Surrogate-model predictions

At the ML-predicted r2SCAN+rVV10 level, the V-terminated A15-structured V<sub>3</sub>Si(001)/Ni(111) interface (remark: this method has passed no lab check, and failed one on pairs that react) shows a work of separation of 4.31 J/m2.
According to ML-predicted r2SCAN+rVV10, the LaYO<sub>3</sub>(110) [Pnma]/RbErO<sub>2</sub>(0001) [R-3m] interface has a work of separation of 0.55 J/m2.
According to ML-predicted r2SCAN+rVV10, the rock salt-structured NbC(110)/Na(110) interface (remark: this method has passed no lab check, and failed one on pairs that react) has a work of separation of 1.66 J/m2.
According to ML-predicted r2SCAN+rVV10, the BaAg<sub>5</sub>(10-10) [P6/mmm]/InTe(100) [Fm-3m] interface has a work of separation of 1.24 J/m2.
According to ML-predicted r2SCAN+rVV10, the VB(001) [Cmcm]/AgCl(100) [Fm-3m] interface (remark: this method failed a lab check: work of separation) has a work of separation of 1.9 J/m2.
At the ML-predicted r2SCAN+rVV10 level, the PrHg(100) [Pm-3m]/AlAs(110) [F-43m] interface (remark: this method failed a lab check: work of separation) shows a work of separation of 1.88 J/m2.
According to ML-predicted r2SCAN+rVV10, the AuSn<sub>4</sub>(010) [Ccce]/Zr(0001) [P6<sub>3</sub>/mmc] interface has a work of separation of 2.91 J/m2.
According to ML-predicted r2SCAN+rVV10, the WB<sub>2</sub>(0001) [P6<sub>3</sub>/mmc]/YCu<sub>5</sub>(10-10) [P6/mmm] interface has a work of separation of 3.57 J/m2.
At the ML-predicted r2SCAN+rVV10 level, Cmcm ZrTe5(010) on Fm-3m ThO2(111) (remark: this method failed a lab check: work of separation) shows a work of separation of 0.34 J/m2.
According to ML-predicted r2SCAN+rVV10, the TaSb<sub>2</sub>(20-1) [C2/m]/ScS(100) [Fm-3m] interface has a work of separation of 1.29 J/m2.
According to ML-predicted r2SCAN+rVV10, the Tc(0001) [P6<sub>3</sub>/mmc]/RhSi(110) [P2<sub>1</sub>3] interface has a work of separation of 3.96 J/m2.
At the ML-predicted r2SCAN+rVV10 level, the TiAl(001) [P4/mmm]/AlInN<sub>2</sub>(100) [Pmc2<sub>1</sub>] [wurtzite (11-20)] interface (remark: this method failed a lab check: work of separation) shows a work of separation of 3.67 J/m2.
At the ML-predicted r2SCAN+rVV10 level, the LiGa(110) [Fd-3m]/CaO<sub>2</sub>H<sub>2</sub>(0001) [P-3m1] interface (remark: this method failed a lab check: work of separation) shows a work of separation of 0.56 J/m2.
At the ML-predicted r2SCAN+rVV10 level, the HfB<sub>2</sub>(10-11) [P6/mmm]/RbBr(100) [Fm-3m] interface (remark: this method failed a lab check: work of separation) shows a work of separation of 0.45 J/m2.
According to ML-predicted r2SCAN+rVV10, Fm-3m Au(110) on C2/c Nb2O5(100) (remark: this method failed a lab check: work of separation) has a work of separation of 0.8 J/m2.
According to ML-predicted r2SCAN+rVV10, the CoGa(110) [Pm-3m]/Na<sub>3</sub>OCl(110) [Pm-3m] interface (remark: this method failed a lab check: work of separation) has a work of separation of 0.54 J/m2.
According to ML-predicted r2SCAN+rVV10, the W(110) [Im-3m]/Ca<sub>4</sub>As<sub>2</sub>O(101) [I4/mmm] interface (remark: this method failed a lab check: work of separation) has a work of separation of 2 J/m2.
At the ML-predicted r2SCAN+rVV10 level, the Co(100) [Fm-3m]/CrB<sub>4</sub>(101) [Pnnm] interface shows a work of separation of 4.28 J/m2.
At the ML-predicted r2SCAN+rVV10 level, Fd-3m SrPd2(110) on Ia-3 Y2O3(110) (remark: this method failed a lab check: work of separation) shows a work of separation of 1.39 J/m2.
At the ML-predicted r2SCAN+rVV10 level, the Bi<sub>4</sub>Se<sub>3</sub>(0001) [R-3m]/HoHg(111) [Pm-3m] interface shows a work of separation of 2.52 J/m2.
According to ML-predicted r2SCAN+rVV10, the YSb(100) [Fm-3m]/BaF<sub>2</sub>(111) [Fm-3m] interface (remark: this method failed a lab check: work of separation) has a work of separation of 0.66 J/m2.
According to ML-predicted r2SCAN+rVV10, I4/mmm VNi3(112) on Pnma ZrPtGe(001) has a work of separation of 3.88 J/m2.
According to ML-predicted r2SCAN+rVV10, the BaNb<sub>4</sub>O<sub>6</sub>(001) [P4/mmm]/MgO(100) [Fm-3m] interface (remark: this method failed a lab check: work of separation) has a work of separation of 1.91 J/m2.
According to ML-predicted r2SCAN+rVV10, the WTe<sub>2</sub>(001) [Pmn2<sub>1</sub>]/HoTl(111) [Pm-3m] interface has a work of separation of 1.07 J/m2.